Estimates for ideal, clean interfaces

Task: estimate the ML-predicted r2SCAN+rVV10 result for Fd-3m YPt2(100) on Im-3m K(100).
Answer: work of separation 1.33 J m-2

Task: estimate the ML-predicted r2SCAN+rVV10 result for Re (0001) on top of HfSi (111) (remark: this method has passed no lab check, and failed one on pairs that react).
Answer: work of separation 3.88 J m-2

Q: What does ML-predicted r2SCAN+rVV10 give for the ScNi2 (100)/YAg (100) interface?
A: The work of separation is 3.1 J m-2.

Q: What does ML-predicted r2SCAN+rVV10 give for the SrGa4 (101)/BaAgP (10-12) interface (remark: this method failed a lab check: work of separation)?
A: The work of separation is 1.64 J m-2.

Task: estimate the ML-predicted r2SCAN+rVV10 result for the CsCl (100)/InGaAs2 (001) [zincblende (100)] interface.
Answer: work of separation 0.47 J m-2

Task: estimate the ML-predicted r2SCAN+rVV10 result for Ni (111) on top of TaN-ended Ta2N (10−11) (remark: this method has passed no lab check, and failed one on pairs that react).
Answer: work of separation 3.39 J m-2

Q: What does ML-predicted r2SCAN+rVV10 give for Ni(001) on W-ended W2B(001) (CuAl2 structure) (remark: this method has passed no lab check, and failed one on pairs that react)?
A: The work of separation is 5.29 J m-2.

Q: What does ML-predicted r2SCAN+rVV10 give for Pm-3m LaMg(110) on Cmc21 Ge2ON2(110) (remark: this method failed a lab check: work of separation)?
A: The work of separation is 3.18 J m-2.

Q: What does ML-predicted r2SCAN+rVV10 give for the ZrSiS (001)/LaRh2 (111) interface?
A: The work of separation is 1.78 J m-2.

Task: estimate the ML-predicted r2SCAN+rVV10 result for the NdCd (100)/HoHg (110) interface.
Answer: work of separation 2.25 J m-2

Q: What does ML-predicted r2SCAN+rVV10 give for the AuZn (111)/Ag4SiO4 (101) interface (remark: this method failed a lab check: work of separation)?
A: The work of separation is 2.11 J m-2.

Task: estimate the ML-predicted r2SCAN+rVV10 result for the CaWO4 (001)/PtO2 (010) interface.
Answer: work of separation 0.52 J m-2

Task: estimate the ML-predicted r2SCAN+rVV10 result for the IrO2 (101)/K3Sb (0001) interface (remark: this method failed a lab check: work of separation).
Answer: work of separation 1.04 J m-2

Task: estimate the ML-predicted r2SCAN+rVV10 result for P63/mmc Co(10-10) on Pm-3m YPt3(110).
Answer: work of separation 4.19 J m-2

Task: estimate the ML-predicted r2SCAN+rVV10 result for the Bi (0001)/RuAl2 (001) interface (remark: this method failed a lab check: work of separation).
Answer: work of separation 1.42 J m-2

Q: What does ML-predicted r2SCAN+rVV10 give for I41/amd YSi2(001) on R-3m RbHoSe2(11-20) (remark: this method failed a lab check: work of separation)?
A: The work of separation is 0.73 J m-2.

Q: What does ML-predicted r2SCAN+rVV10 give for the VB2 (10-12)/AcH2 (110) interface?
A: The work of separation is 1.86 J m-2.

Task: estimate the ML-predicted r2SCAN+rVV10 result for the MnAl (001)/AgScO2 (01-12) interface (remark: this method failed a lab check: work of separation).
Answer: work of separation 2 J m-2

Q: What does ML-predicted r2SCAN+rVV10 give for the Ta5B6 (010)/BeAl2O4 (010) interface (remark: this method failed a lab check: work of separation)?
A: The work of separation is 1.53 J m-2.

Q: What does ML-predicted r2SCAN+rVV10 give for the Bi2OS2 (001)/BaSnO3 (110) interface?
A: The work of separation is 0.75 J m-2.

Q: What does ML-predicted r2SCAN+rVV10 give for P63/mmc NbSe2(0001) on R-3m RbNdO2(0001) (remark: this method failed a lab check: work of separation)?
A: The work of separation is 0.55 J m-2.

Q: What does ML-predicted r2SCAN+rVV10 give for the HfB2 (0001)/CaTe (100) interface (remark: this method failed a lab check: work of separation)?
A: The work of separation is 1.52 J m-2.

Q: What does ML-predicted r2SCAN+rVV10 give for Hf (0001) on top of C-ended Ti3AlC (111) (remark: this method has passed no lab check, and failed one on pairs that react)?
A: The work of separation is 4.7 J m-2.

Q: What does ML-predicted r2SCAN+rVV10 give for the TaB2 (10-11)/Y2C (0001) interface?
A: The work of separation is 2.79 J m-2.

Task: estimate the ML-predicted r2SCAN+rVV10 result for the Ni3Se2 (10-11)/BaZrN2 (001) interface (remark: this method failed a lab check: work of separation).
Answer: work of separation 1.32 J m-2

Q: What does ML-predicted r2SCAN+rVV10 give for the PtCoO2 (0001)/Ti2AlC (0001) interface?
A: The work of separation is 7.48 J m-2.

Q: What does ML-predicted r2SCAN+rVV10 give for the ScSe (100)/NiSb (10-11) interface?
A: The work of separation is 1.8 J m-2.

Q: What does ML-predicted r2SCAN+rVV10 give for the YSe (100)/TiSi2 (010) [Cmcm] interface?
A: The work of separation is 1.96 J m-2.

Task: estimate the ML-predicted r2SCAN+rVV10 result for I41md NbAs(001) on I4/mmm SrGa4(103).
Answer: work of separation 2.54 J m-2

Q: What does ML-predicted r2SCAN+rVV10 give for the Hf5Te4 (100)/cubic CdSe (110) interface (remark: this method failed a lab check: work of separation)?
A: The work of separation is 0.38 J m-2.

Task: estimate the ML-predicted r2SCAN+rVV10 result for the BaTiSi3O9 (0001)/ThO2 (111) interface.
Answer: work of separation 1.18 J m-2

Q: What does ML-predicted r2SCAN+rVV10 give for the FeRh (100)/CaTi2O4 (001) interface?
A: The work of separation is 2.64 J m-2.